Learned estimates of DFT results for materials that may not exist (not first-principles results):

compound  symmetry  system  method  remark  result
BaCr on amorphous Al2O3 with 2 O/nm² between them  -  -  ML-r2SCAN  a learned potential made the glass; this method failed a lab check  effective gate work function φ<sub>m</sub>,eff 3.17 eV
Ta5Pd2In4  Pbam  (120) surface  ML-r2SCAN  -  WF 4.31 eV
monoclinic EuCoS<sub>4</sub>  C2/m  -  ML-r²SCAN+rVV10  -  B<sub>0</sub> 56 GPa
cubic Pt<sub>3</sub>Ge  Fm-3m  neutral V<sub>Pt</sub> center, Pt-rich  ML-r2SCAN  -  defect formation enthalpy ΔH<sub>f</sub> -0.11 eV